Estimated by a model fitted to DFT

cubic SrO (100) on a perovskite KMgH$_3$ (100) substrate by surrogate r2SCAN+rVV10 -> ideal work of separation 0.2 J/m²
P63mc InN(10-10) on C2/c BiO2(100) by surrogate r2SCAN+rVV10 -> ideal work of separation 1.1 J/m²
tetragonal Ni$_2$B (211) on a rhombohedral RbDyO$_2$ (10$\bar{1}$1) substrate by surrogate r2SCAN+rVV10 (remark: this method failed a lab check: work of separation) -> ideal work of separation 0.8 J/m²
anti-ThCr2Si2-type Gd$_2$BiO$_2$ (001) on an anti-Ruddlesden–Popper Ca$_4$Bi$_2$O (001) substrate by surrogate r2SCAN+rVV10 (remark: this method failed a lab check: work of separation) -> ideal work of separation 0.9 J/m²
tetragonal PtS (110) on a trigonal CaI$_2$ (0001) substrate by surrogate r2SCAN+rVV10 -> ideal work of separation 0.3 J/m²
fluorite-type PtIn$_2$ (110) on a cubic SnF$_3$ (100) substrate by surrogate r2SCAN+rVV10 (remark: this method failed a lab check: work of separation) -> ideal work of separation 0.4 J/m²
cubic Laves phase NdPt$_2$ (110) on a tetragonal BiOF (001) substrate by surrogate r2SCAN+rVV10 (remark: this method failed a lab check: work of separation) -> ideal work of separation 1.3 J/m²
orthorhombic CoB (001) on a rhombohedral RbTmO$_2$ (0001) substrate by surrogate r2SCAN+rVV10 (remark: this method failed a lab check: work of separation) -> ideal work of separation 0.5 J/m²
P4/mmm NbRu(101) on I-42d AgAlTe2(101) by surrogate r2SCAN+rVV10 (remark: this method failed a lab check: work of separation) -> ideal work of separation 2.1 J/m²
hexagonal WC (10$\bar{1}$0) on a tetragonal V$_3$B$_2$ (110) substrate by surrogate r2SCAN+rVV10 -> ideal work of separation 6.2 J/m²
cubic LaCd (110) on a cubic ZnSe (100) substrate by surrogate r2SCAN+rVV10 (remark: this method failed a lab check: work of separation) -> ideal work of separation 1.5 J/m²
tetragonal Ba$_2$ZnN$_2$ (101) on a cubic AlAs (111)B substrate by surrogate r2SCAN+rVV10 -> ideal work of separation 1.9 J/m²
Fm-3m Au(111) on I-42d MgSiAs2(001) by surrogate r2SCAN+rVV10 (remark: this method failed a lab check: work of separation) -> ideal work of separation 1.6 J/m²
tetragonal Hf$_3$Ge$_2$ (100) on a cubic NaF (100) substrate by surrogate r2SCAN+rVV10 (remark: this method failed a lab check: work of separation) -> ideal work of separation 1 J/m²
perovskite YScO$_3$ (001) on a trigonal Sm$_2$O$_2$S (01$\bar{1}$1) substrate by surrogate r2SCAN+rVV10 -> ideal work of separation 1.4 J/m²
tetragonal FePt (001) on a defect chalcopyrite ZnAl$_2$Se$_4$ (001) substrate by surrogate r2SCAN+rVV10 (remark: this method failed a lab check: work of separation) -> ideal work of separation 2 J/m²
Im-3m Mo(100) on R-3m KLaTe2(10-14) by surrogate r2SCAN+rVV10 (remark: this method failed a lab check: work of separation) -> ideal work of separation 1.5 J/m²
C15 PrMg$_2$ (100) on a tetragonal SnO (001) substrate by surrogate r2SCAN+rVV10 (remark: this method failed a lab check: work of separation) -> ideal work of separation 1 J/m²
tetragonal TiAlN$_2$ (001) [rock salt (100)] on a cubic ScS (100) substrate by surrogate r2SCAN+rVV10 -> ideal work of separation 1 J/m²
TiSi$_2$ (001) (Fddd) on a hexagonal Ti$_2$AlC (0001) substrate by surrogate r2SCAN+rVV10 -> ideal work of separation 4.3 J/m²
Pm-3m ScPt(110) on P31c Si3N4(10-10) by surrogate r2SCAN+rVV10 (remark: this method failed a lab check: work of separation) -> ideal work of separation 3.1 J/m²
hexagonal Ru (10$\bar{1}$1) on a bcc Nb (111) substrate by surrogate r2SCAN+rVV10 -> ideal work of separation 5 J/m²
fcc Pd (100) on a fluorite-type NiSi$_2$ (111) substrate by surrogate r2SCAN+rVV10 -> ideal work of separation 4.1 J/m²
tetragonal Ti$_5$Te$_4$ (110) on a rhombohedral LiPb (01$\bar{1}$2) substrate by surrogate r2SCAN+rVV10 -> ideal work of separation 0.6 J/m²